Ag$_{3}$LiO$_{2}$ (Amm2, orthorhombic); ML-DFT (r2SCAN); electron band mass: 0.82 m₀
chalcocyanite (CuSO$_{4}$), pair of O_S and S_O antisite defects, charge: 0; ML-DFT (r2SCAN); site-exchange energy for two neighboring atoms: 9.22 eV
Si$_{21.3}$La$_{9.3}$Sr$_{4.1}$Ta$_{2.6}$O$_{53.2}$N$_{9.4}$ glass; an ML model of a learned potential; volumetric mass density: 4.25 g cm⁻³
PdTeIBr (P$\bar{1}$, triclinic), missing Te atom; ML-r2SCAN+rVV10 with HSE06 band edges (remark: further charges may be stable); acceptor ionization energy (0/-): 0.58 eV
K2Mn5Cu3Cl15 (Ibam); ML-r2SCAN+U+rVV10; effective mass of holes: 9.5 m₀
BeGeN2 (Pna21), Ge on N's site; ML-hybrid DFT (HSE06) (remark: further charges may be stable); E(+/0) - E$_{VBM}$: 1.88 eV
AlCaNiY (P$\bar{3}$m1, trigonal); ML-DFT (r2SCAN); predicted band gap: 0.00 eV
Ni3Pb on amorphous ZrO2; ML-DFT (r2SCAN) (remark: a learned potential made the glass; this method failed a lab check); gate electrode EWF: 4.22 eV
LaZn12In3Rh2 (Immm); ML-DFT (r2SCAN); shear modulus G: 41.0 GPa
Co$_{6}$UY$_{15}$Te$_{4}$S(1 1 0) (P4/nmm, tetragonal); ML-DFT (LDA); WF: 3.45 eV
Nb$_{2}$ZrC$_{2}$ (Immm, orthorhombic); ML-r2SCAN+rVV10; B$_{0}$: 208 GPa
Cd$_{2}$TeS (I$\bar{4}$2d, tetragonal), Cd vacancy (v$_\text{Cd}$) diffusion, ion charge: 1, path: the easiest; ML-r2SCAN+rVV10 on a learned potential's paths; diffusion barrier: 0.70 eV